A fitted model's guesses for known or invented materials (not simulated directly):

Te8Tl2S (Immm) by ML-r2SCAN -> free-carrier plasma frequency 4.1 eV